Surrogate-model predictions (not first-principles results).

We ran ML-r²SCAN on the Rh impurity in Ni at T = 450 K and found that its free energy of solute segregation to grain boundaries is -0.26 eV.

We ran ML-r²SCAN on the F impurity in Al at T = 650 K and found that its free energy of solute segregation to grain boundaries is -0.74 eV.

When the Tl impurity in HCP Co at T = 600 K is calculated with ML-r²SCAN, the free energy of solute segregation to grain boundaries is -0.83 eV.

When the Na impurity in Ru at T = 600 K is calculated with ML-r²SCAN, the free energy of solute segregation to grain boundaries is -0.94 eV.

When the Na impurity in Mo at T = 500 K is calculated with ML-r²SCAN, the free energy of solute segregation to grain boundaries is -1.19 eV.

We ran ML-r²SCAN on the V impurity in Ni at T = 650 K and found that its free energy of solute segregation to grain boundaries is -0.19 eV.

We ran ML-r²SCAN on the Zr impurity in Au at T = 800 K and found that its free energy of solute segregation to grain boundaries is -0.18 eV.

When the Zr impurity in Pt at T = 600 K is calculated with ML-r²SCAN, the free energy of solute segregation to grain boundaries is -0.18 eV.

When the La impurity in Ni at T = 750 K is calculated with ML-r²SCAN, the free energy of solute segregation to grain boundaries is -2.19 eV.

We ran ML-r²SCAN on the K impurity in Au at T = 550 K and found that its free energy of solute segregation to grain boundaries is -0.98 eV.

When the Tl impurity in Cu at T = 900 K is calculated with ML-r²SCAN, the free energy of solute segregation to grain boundaries is -0.72 eV.

When N in hcp Co at 450 K is calculated with ML-r²SCAN, the free energy of solute segregation to grain boundaries is -0.56 eV.

When the S impurity in Cu at T = 750 K is calculated with ML-r²SCAN, the free energy of solute segregation to grain boundaries is -0.95 eV.

We ran ML-r²SCAN on the Sc impurity in Co at T = 550 K and found that its free energy of solute segregation to grain boundaries is -0.81 eV.

When the Li impurity in Cu at T = 750 K is calculated with ML-r²SCAN, the free energy of solute segregation to grain boundaries is -0.23 eV.

When the Mo impurity in Ni at T = 650 K is calculated with ML-r²SCAN, the free energy of solute segregation to grain boundaries is -0.28 eV.